ML-r2SCAN with hybrid band edges gives Si0.8B0.2O1.63N0.18 on top of 3C-SiC (remark: a learned potential made the glass; this method failed a lab check) a conduction band offset Ec(Si0.8B0.2O1.63N0.18) − Ec(3C-SiC) of 3.8 eV.